Surrogate-model predictions

1. cubic GaAs, (La_Ga–N_As) defect complex: surrogate HSE E_bind (> 0 is attractive) for (La_Ga–N_As)^0 from La_Ga^0 + N_As^0 0.75 eV
2. diamond cubic Si (Fd-3m, #227), (Lu_Si–Li_i) defect complex: estimated HSE E_bind (> 0 is attractive) for (Lu_Si–Li_i)^0 from Lu_Si^-1 + Li_i^+1 0.71 eV